# Machine-learning estimates for known or invented materials (not calculations)

ML-HSE06+SOC run on CdTe/Cd0.75Mg0.25Te heterojunction on InAs(001) (remark: this method failed a lab check) finished: VBO (CdTe relative to Cd0.75Mg0.25Te) = 0.2 eV
ML-HSE06+SOC run on AlAs0.625P0.375/Zn0.1875Cd0.6875Mg0.125S0.8125Se0.1875 heterojunction on GaAs(001) (remark: this method failed a lab check) finished: VBO (AlAs0.625P0.375 relative to Zn0.1875Cd0.6875Mg0.125S0.8125Se0.1875) = 0.8 eV
ML-HSE06+SOC run on In0.75Al0.25As/In0.25Al0.75As heterojunction on In0.3125Ga0.6875Sb(110) (remark: this method failed a lab check) finished: VBO (In0.75Al0.25As relative to In0.25Al0.75As) = 0.1 eV
ML-HSE06+SOC run on In0.3125Ga0.6875As0.1875Sb0.8125/Al0.375Ga0.625Sb heterojunction on In0.625Al0.375As(001) (remark: this method failed a lab check) finished: VBO (In0.3125Ga0.6875As0.1875Sb0.8125 relative to Al0.375Ga0.625Sb) = 0.1 eV
ML-HSE06+SOC run on GaAs0.9375P0.0625/In0.1875Al0.8125Sb heterojunction on InSb(001) (remark: this method failed a lab check) finished: VBO (GaAs0.9375P0.0625 relative to In0.1875Al0.8125Sb) = 0.3 eV
ML-HSE06+SOC run on AlSb/Hg0.25Cd0.75Te on Zn0.375Cd0.625Te(001) (remark: this method failed a lab check) finished: VBO (AlSb relative to Hg0.25Cd0.75Te) = 0.1 eV
ML-HSE06+SOC run on GaAs0.9375P0.0625/ZnS0.375Se0.25Te0.375 heterojunction on GaAs(001) (remark: this method failed a lab check) finished: VBO (GaAs0.9375P0.0625 relative to ZnS0.375Se0.25Te0.375) = 0.4 eV
ML-HSE06+SOC run on Al0.125Ga0.875As0.125Sb0.875/Al0.625Ga0.375As0.4375Sb0.5625 heterojunction on InAs(001) (remark: this method failed a lab check) finished: VBO (Al0.125Ga0.875As0.125Sb0.875 relative to Al0.625Ga0.375As0.4375Sb0.5625) = 0.3 eV